According to an ML model of the study of a defect (r2SCAN+rVV10, against HSE06's band edges), a Fe dopant on an Al site in Al2BiSb [#122] (remark: further charges may be stable) has a defect's formation energy in mid-gap, under the growth that favours it of 2.17 eV. According to ML-r²SCAN, a (100) slab of Sr2Mn2C2O [#67] has a work function of 2.50 eV. According to ML-r²SCAN, the c-BN(110)/Zr5Ge3 interface has an interface energy of 3.13 J/m². At the ML-r2SCAN+rVV10 with HSE06 band edges level, In(101) bonded to Sc2Si2O7(111) (thortveitite structure) shows an electron barrier of 1.91 eV. According to an ML model of the study of a defect (r2SCAN+rVV10, against HSE06's band edges, with one trapped carrier's self-interaction removed), a F dopant on a S site in Zn2BeS3 [#36] (remark: further charges may be stable) has a defect's formation energy in mid-gap, under the growth that favours it of 1.77 eV. According to ML-r²SCAN, rubidium metasilicate [#36] has a mean electron mass of 0.46 m_e. At the ML-r2SCAN+rVV10 with HSE06 band edges level, a Li dopant on a Mg site in MgZnSe2 [#8] (remark: further charges may be stable) shows a transition level above valence band (0/-1) of 0.58 eV. At the ML model of an optimally tuned hybrid with spin-orbit coupling level, NaIrS2 [#194] shows an estimated band gap of 2.20 eV. According to ML-r2SCAN+rVV10, amorphous B45Al36Si19 oxynitride with 36% N (remark: a learned potential made the glass) has a Young's modulus of 116 GPa. According to ML-RPBE, the (111) surface of Li2AuAl [F-43m] has an adsorption energy of CH3 by RPBE of 0.72 eV. At the ML-r²SCAN level, the ZrO2/ScTa interface (remark: a learned potential made the glass; this method failed a lab check) shows an effective work function of 3.62 eV. According to ML-r²SCAN, the Al2O3/crystalline NiOs interface (remark: a learned potential made the glass) has a unrelaxed work of separation of 1.49 J/m². According to ML-r2SCAN+rVV10, C12H6La2O4 [#14] has a mean electron mass of 4.2 m_e. According to ML-r2SCAN+rVV10, C2/m CoGe(001) grown on P6_3/mmc Ru(10-11) (remark: this method failed a lab check) has a work of separation of 4.69 J/m². According to ML-HSE06 + spin-orbit coupling, the In0.1875Al0.8125As0.125Sb0.875–GaSb heterointerface, coherently strained to (001)-oriented In0.125Al0.875Sb (remark: this method failed a lab check) has an electron barrier from the first layer into the second of -0.61 eV. At the ML-r2SCAN+rVV10 level, AgSc3P2S2 [#115] shows a mean lattice thermal conductivity with one isotope of each element at 300 K by the Boltzmann equation in r2SCAN of 2.87 W/(m K). At the ML-r²SCAN level, CuMg2GaS4 [I-4] (temperature: 300) shows a mean lattice thermal conductivity with one isotope of each element at 300 K by the Boltzmann equation in r2SCAN of 8.1 W/(m K). At the ML-DD-RSH-CAM level, a Te dopant on an As site in Cs3InAs2 [#14] (remark: further charges may be stable) shows a transition level above valence band (0/-1) of 1.63 eV. At the ML-r2SCAN+rVV10 level, Si32H28N4NiO8 [#2] shows a shear modulus of 12.6 GPa. According to ML-r2SCAN+rVV10 with HSE06 band edges, a F dopant on a Te site in MgCd4Te5 [#119] (remark: further charges may be stable) has a transition level above valence band (0/-1) of 1.30 eV. According to ML-r2SCAN+rVV10, Nb(110) bonded to Sb2O3(100) (valentinite structure) (remark: this method failed a lab check) has a work of separation of 1.10 J/m². According to ML-r²SCAN, the InGaP2(001)/ScB12 interface has an interface energy of 1.26 J/m². According to ML-r²SCAN, a (001) slab of Nb2Al3 [#139] has a work function of 3.93 eV. At the ML-r²SCAN level, the (311) surface of NaAg3S2 [Fd-3m] shows a surface energy of 0.41 J/m2. At the ML-HSE06 level, a (112) slab of Sr8Hf3Sb4O24 [#139] (from the bulk band edges) shows an ionization energy of 6.03 eV. At the ML-r²SCAN level, Ta2MnRh16Au8 [P-6m2] shows an estimated band gap of 0.00 eV. According to ML-r2SCAN+U+rVV10 and HSE06, NaMgCrF6 [#76] has a static permittivity of 5.19. According to ML-r2SCAN+rVV10, BaPb2S3 [P21/m] (at 300 K) has an isotopically pure lattice thermal conductivity of 1.05 W/(m K). According to ML-r2SCAN+D4, KLi3SiO4 [#87] has a bulk modulus of 73 GPa. According to ML-HSE06, Ru14H14O2Se [#34] has an estimated band gap of 0.00 eV. According to ML-r²SCAN, a (001) slab of Th3Ni4Ge4 [#71] has a surface energy of 1.52 J/m2. According to ML-r²SCAN, Be4Al6PoO12 [I-43m] has a hole mass of 7.5 m_e.